These calculated values have been blurred a little, so none is exact.

Property: donor level (1+/0) above E_v; system: substitutional Hf on the Si site adjacent to substitutional S on the O site in low quartz (SiO₂); approximate PBE0 value: 2.57 eV.
Property: transition level (1-/3-) above E_v; system: N in an interstitial position adjacent to O in an interstitial position in 4H-SiC (remark: N_i–O_i can rearrange into a lower defect; at or just beyond a band edge in HSE06); approximate DFT-r2SCAN value: 2.65 eV.
Note on substitutional F on the S site adjacent to substitutional Re on the Mo site in 2H-MoS₂ (P6₃/mmc): donor level (1+/0) above E_v with approximate DFT-r2SCAN is about 0.0 eV.
System: substitutional N on the O site in ferroelectric orthorhombic HfO₂ (remark: the host may rearrange around N_O(+7); N_O(+7) may not be converged; the host may rearrange around N_O(+5); N_O(+5) may not be converged); functional: approximate PBE0; transition level (7+/5+) above E_v: about 0.70 eV.
Within the approximate PBE0 approximation, the donor level (1+/0) above E_v for substitutional Nb on the Zr site adjacent to H in an interstitial position in monoclinic ZrO₂ takes the value about 3.68 eV.
With exchange and correlation described by approximate DFT-HSE06, the double acceptor level (1-/2-) above E_v for a Ge vacancy defect in tetragonal GeO₂ (remark: the host may rearrange around v_Ge(-1); v_Ge can rearrange into a lower defect) is 1.9 eV.
Approximate DFT-r2SCAN acceptor level (0/1-) above E_v for a W vacancy defect in 2H-WSe₂: 0.13 eV.
